TiPdGe on GaAs(001) by ML-r²SCAN → areal energy density of the interface 0.8 J/m^2
crystalline AuRu on amorphous Al₂O₃ by ML-r²SCAN (remark: a learned potential made the glass) → unrelaxed work of separation 0.9 J/m^2
BaPbDyBiO₆ [P-1] by ML-r²SCAN+rVV10 → formation energy -2.3 eV atom⁻¹
Hf3VCr18Ga24Co6 [Cm] by ML-r²SCAN → ħω_p 1.4 eV
bilayer AsOBr by ML-r²SCAN+rVV10 (remark: this method failed a lab check) → work of separation W_sep 0.22 J/m^2
TiTaVRh [P4mm], (112) surface plane by ML-r²SCAN → r²SCAN adsorption energy of H -1.1 eV
monolayer MoSi2N4 on CoSi2(111) by ML-r²SCAN+rVV10 with HSE06 band edges (remark: this method failed a lab check) → electron injection barrier 1.3 eV
amorphous 61.9Lu₂O₃–30.5TiO₂–7.6Bi₂O₃ (mol%) by ML-r²SCAN with HSE06's shift (remark: a learned potential made the glass; this method failed a lab check) → estimated optical band gap (Tauc) 4.1 eV